Estimates, from a fitted model

Table. ML-estimated electrical resistivity [μΩ cm].
CePtIn2.52Zn1.48, 33.6
LuPd3B2, 37.5
BaIrO2, 143
Hf2Ta5In6W2, 63
LuAlC, 37.9
Tb(FeSn)2, 216
AsAu2, 34.5
ScNi2B2N (I4/mmm), 42.3
Lu0.9Yb0.1, 57
DyNiAs3, 125
NiCo2Se4, 277
La2MnGe2, 234
Cd2Pd3, 7.1
HoFeGe, 213
AlVO2, 73
AsRu3S3, 145
CaNi1.81Co0.19As2, 44.1
Yb3Fe2Si3, 187
Ti4CeSb12, 123
Ti4Pd2O, 287
ZrPdGe, 257
MnGeP, 174
NbSb, 168
MgGe1.9N0.1, 74
Y3SmO, 66
MgFe2As2Rh2, 234
Sr0.6Nd0.4 (P6_3/mmc), 95
AlGa, 8.1
Mg0.1In0.9, 16.1
RuC2, 43.2
CsPt, 84
MoB4 (molybdenum tetraboride), 15.4